Output of a DFT surrogate (not simulated directly)

According to ML-r²SCAN+U, rhombohedral aluminum ruthenium tungsten oxide (AlRuWO₆) [R3, No. 146] has an average electron effective mass of 3.4 mₑ. At the ML-r²SCAN+rVV10 level, trigonal CsO₆SbTe [P312, No. 149] shows an average electron effective mass of 0.53 mₑ. At the ML-DFT (r2SCAN) level, triclinic LaNaPb₂Se₅Sn [P1, No. 1] shows an average electron effective mass of 0.35 mₑ. At the ML-DFT (r2SCAN) level, monoclinic barium zinc oxide (Ba₃ZnO₄) [P2₁/m, No. 11] shows an average electron effective mass of 0.73 mₑ.